Estimates, from a fitted model

Columns: ML-estimated band gap [electron volts]; ML-estimated formation enthalpy [eV/at.]
Al₂GeS₅, 3.19, -1.0
Sr₃O₀.₉₈Se₀.₀₂Te₂, 3.03, -2.3
Si₀.₉Ge₀.₁C, 2.86, -0.33
La₃NaSiO₇, 5.55, -3.5
SmSeBr, 2.57, -2.2
InNbCs₄Br₁₂, 2.31, -1.6
CrLi₄O₅, 2.24, -2.1
Sn₀.₁Ge₀.₉Se, 1.08, -0.29
Sr₂.₉₇Ba₀.₀₃Bi₁.₀₆N₀.₉₇O₀.₀₅, 0.88, -1.1
Ga1.5In3.5NaS8, 2.57, -0.9
YbI₂.₉₁F₀.₀₉, 2.53, -1.6
GdAg₃S₃, 1.76, -0.9
NaEuP, 0.84, -1.0
Cd₀.₇Hg₀.₃Te, 0.73, -0.40
CoLaS₃, 0.58, -1.5
Rb0.04K0.96BF4, 11.14, -3.3
BaNaF3, 10.09, -3.7
TlRbS₂, 2.23, -0.76
La₀.₈Y₀.₂H₃, 2.08, -0.61
C₆CuTe₂O₁₀, 2.50, -0.9
CdGeBi₂Se₆, 0.94, -0.39
Dy₄Se₃S₄, 1.57, -2.1
Zr₂ErTlS₆, 1.58, -1.7
P₂PdO₇, 2.13, -1.8